# Learned estimates of DFT results for materials that may not exist

Cu4O5W (space group P-42m)
functional: ML-r²SCAN, from the Fermi surface
⟨ω_p⟩: 0.6 eV

amorphous (SiO2)0.71(TiO2)0.29
functional: ML-HSE06
remark: a learned potential made the glass
predicted band gap (tail states included): 4.9 eV

N5Na4 (space group P-6m2), (20-21) face
functional: ML-r²SCAN
E_vac − E_F: 2.1 eV

HgIn2Se4 (space group I-4)
functional: ML-HSE06
electronic dielectric constant: 7.2

YNi5Si3 (space group Pnma)
functional: ML-r²SCAN
bulk modulus B_0: 176 GPa

GeO3Rb2 (space group Cmc2_1)
functional: ML-r²SCAN
electronic dielectric constant: 2.7

Tl(0001)/Ta-terminated ε-Fe2N-type Ta2N(10−11) interface
functional: ML-r²SCAN+rVV10
remark: this method failed a lab check
W_sep: 2.4 J/m²

BaCu2O2 (space group I4_1/amd), nitrogen-for-oxygen substitution, growth conditions giving the lowest defect formation energy
functional: ML-r²SCAN with HSE06 band edges
remark: further charges may be stable
defect formation energy at mid-gap: 3.2 eV

YSe/ZnO(10-10) stack
functional: ML-r²SCAN with HSE06 band edges
remark: this method failed a lab check
n-type Schottky barrier: -0.1 eV

BCGa3In8 (space group Cmcm), (041) face
functional: ML-r²SCAN
E_vac − E_F: 4.1 eV

C22H16N2O12 (space group P-1)
functional: ML-r²SCAN+rVV10
E_form: -0.4 eV atom⁻¹

BiCa3O6Rh (space group P-1)
functional: ML-r²SCAN+U
predicted E_gap: 1.7 eV

C48Mg31Ru (space group Cm), at a temperature of 300 K
functional: ML-r²SCAN
isotopically pure lattice thermal conductivity: 10 W/m·K

HfH2/3C-SiC(100) stack
functional: ML-r²SCAN
γ_int: 1.9 J/m²

N4U3W (space group C2/m)
functional: ML-GGA-PBEsol
predicted E_gap: 0.0 eV

BeMgSe2Si2Te4 (space group P2_1/m)
functional: ML-r²SCAN+rVV10
electron band mass: 0.5 mₑ

famatinite In0.25Ga0.75As, oxygen-for-arsenic substitution
functional: ML-HSE06
remark: further charges may be stable
ε(0/−) − E_v: 0.9 eV

BaB2O4(11-20) grown on InAs(110)
functional: ML-r²SCAN+rVV10 with HSE06 band edges
VBM of BaB2O4 relative to InAs: -3.3 eV

B2O4Sr (space group R3c)
functional: ML-r²SCAN
electronic dielectric constant: 2.5

Ag (space group Im-3m), dilute Sn solute
functional: ML-r²SCAN
solution energy relative to the elemental solute: 0.1 eV

NbTe8Ti4 (space group Cm), (201) face
functional: ML-r²SCAN+rVV10
E_vac − E_F: 4.6 eV

Cs2Se2O (space group Pmc21)
functional: ML-r²SCAN
κ_L (avg., isotopically pure, 300 K, r2SCAN-BTE): 0.4 W/m·K

As8Ca7NiO28 (space group Pnma)
functional: ML-r²SCAN
electronic dielectric constant: 3.0

Al0.5Ga0.5As0.5Sb0.5/In0.6875Al0.3125As0.6875Sb0.3125 on GaAs(001)
functional: ML-HSE06 with spin–orbit coupling
remark: this method failed a lab check
CBM of In0.6875Al0.3125As0.6875Sb0.3125 relative to Al0.5Ga0.5As0.5Sb0.5: -0.4 eV

Pt5Zn4 (space group I4/mmm), (301) face
functional: ML-RPBE
DFT-RPBE adsorption energy E_ads of C: 2.7 eV

interface of In0.0625Ga0.9375As0.625P0.375 with Al0.25Ga0.75As0.875Sb0.125, strained to Zn0.5625Cd0.4375S (001)
functional: ML-HSE06 with spin–orbit coupling
remark: this method failed a lab check
VBM of In0.0625Ga0.9375As0.625P0.375 relative to Al0.25Ga0.75As0.875Sb0.125: -0.3 eV

1T-TaSe2/1L GeS junction
functional: ML-r²SCAN+rVV10
unrelaxed work of separation W_sep: 0.3 J/m²

Gd7ScSe8S4 (space group Pm)
functional: ML-r²SCAN
hole mass: 0.6 mₑ

TiVAs (space group P4/nmm)
functional: ML-r²SCAN
plasma energy ħω_p (r2SCAN): 3.2 eV

Ca3Mg3PtRh2 (space group P-62m), (10-10) face
functional: ML-r²SCAN
E_vac − E_F: 2.8 eV

As(0001)/1L Bi2Te3 junction
functional: ML-r²SCAN+rVV10 with HSE06 band edges
remark: this method failed a lab check
n-type Schottky barrier: -0.6 eV

La3Ni4As4 (space group Immm)
functional: ML-r²SCAN
predicted E_gap: 0.0 eV